Approximate values from a learned model (not first-principles results)

ML-r²SCAN with HSE06 band edges run on YMgOSe (P4/nmm), Al on Mg's site (remark: further charges may be stable) finished: transition level above valence band (+1/0) = 0.9 eV
ML-r²SCAN+U run on monoclinic CuAg2GeO4 (C2/m, monoclinic) finished: formation energy = -1.0 eV/atom
ML-r²SCAN with hybrid band edges run on amorphous GaDyO3 on 4H-SiC (remark: a learned potential made the glass; this method failed a lab check; 4f levels left out) finished: electron barrier = -0.3 eV
ML-r²SCAN run on monoclinic SnGaF4 (C2/m, monoclinic) finished: electronic permittivity by r2SCAN = 3.1
ML-HSE06 run on LaP3O9 (C2/c) finished: electronic permittivity = 2.5
ML-r²SCAN run on AcScS3 (Pnma), at 300 K finished: isotopically pure lattice thermal conductivity = 2.2 W/(m K)
ML-r²SCAN run on Nb3TcGa (P4/nmm), (001) surface finished: surface energy = 1.8 J/m2
ML-r²SCAN run on RuAl on AlAs(110) finished: interface energy = 1.1 J/m²
an ML model of the study of adsorption in HSE06+D4 (starting from r²SCAN's structures) run on tetragonal Sn5V11 (P-4m2, tetragonal), (112)-oriented surface finished: adsorption energy of HCOO by HSE06+D4 = -3.5 eV
ML-HSE06 run on cubic SnZrFe2 (Fm-3m, cubic) finished: estimated band gap = 0.0 eV
ML-r²SCAN run on trigonal Sn2CaBaTe2O12 (P312, trigonal) finished: formation energy = -1.9 eV/atom
ML-r²SCAN with hybrid band edges run on Lu2O3/InAs interface (remark: a learned potential made the glass; this method failed a lab check) finished: electron barrier = 3.1 eV
ML-r²SCAN+rVV10 run on amorphous Sn24.6Si4.8Ga4.8O65.9 (remark: a learned potential made the glass) finished: formation energy = -1.9 eV/atom
an ML model of a learned potential run on amorphous As38Ge21S41 finished: density = 3.5 g/cm³
ML-r²SCAN run on monoclinic Cu3TiP2 (P2/m, monoclinic), P and Cu on each other's sites, charge: 0 finished: energy to exchange two nearby atoms = 2.6 eV
ML-r²SCAN+rVV10 with HSE06 band edges run on Cd(0001)/CaZrO3(001) (orthorhombic perovskite structure) finished: electron barrier = 1.8 eV
ML-r²SCAN+rVV10 run on P21/c MoO2(10-1) on I41/amd Sn(100) (remark: this method failed a lab check) finished: work of separation = 0.8 J/m²
ML-r²SCAN+rVV10 run on amorphous silicon-arsenic-antimony-selenium (14 at.% Si, 39 at.% As, 6 at.% Sb and 41 at.% Se) (remark: a learned potential made the glass) finished: formation energy = -0.1 eV/atom
ML-r²SCAN run on CaPd2In9 (P6/mmm) finished: plasma frequency = 4.6 eV
ML-r²SCAN run on hexagonal IrRh3Y2 (P63/mmc, hexagonal) finished: plasma frequency = 3.2 eV
ML-r²SCAN run on cubic Ra8Ag8Cu (Fm-3m, cubic), (331)-oriented surface finished: work function = 2.3 eV
ML-HSE06 run on trigonal HgIn2Na3Te2Se2 (P31m, trigonal) finished: estimated band gap = 0.0 eV
ML-r²SCAN run on orthorhombic Pt2Rh3Ga (Cmmm, orthorhombic) finished: estimated band gap = 0.0 eV
ML-r²SCAN run on V in Ir at 800 K finished: free energy of segregation to grain boundaries = -0.1 eV
ML-r²SCAN with HSE06 band edges run on CaMg2 on Ge(110) (remark: this method failed a lab check) finished: electron barrier = 0.5 eV
ML-rev-vdW-DF2 run on tetragonal Ta5S2 (I4/mmm, tetragonal) finished: formation energy = -0.5 eV/atom
ML-r²SCAN with HSE06 band edges run on BiCuMo2O8 (P-1), O vacancy, in the growth that favours it most (remark: further charges may be stable) finished: formation energy with Fermi level in mid gap = 2.5 eV
ML-r²SCAN run on tetragonal ZnNbCu2 (P4/mmm, tetragonal) finished: plasma frequency = 6.5 eV
ML-r²SCAN run on Mg2Tl6Cu6OF20 (Imm2) finished: shear modulus = 25 GPa
ML-r²SCAN run on Sc3Ti in contact with Al2O3 (remark: a learned potential made the glass) finished: unrelaxed work of separation = 4.5 J/m²
ML-r²SCAN run on crystalline HfTiC2 on amorphous Al2O3 with 2 O/nm² between them (remark: a learned potential made the glass; this method failed a lab check) finished: effective work function = 3.6 eV
an ML model of the study of a defect (r²SCAN, against HSE06's band edges) run on orthorhombic AlTaO4 (aluminum tantalate) (Pbcn, orthorhombic), H_i defect (remark: further charges may be stable) finished: defect's formation energy in mid-gap, under the growth that favours it = 0.1 eV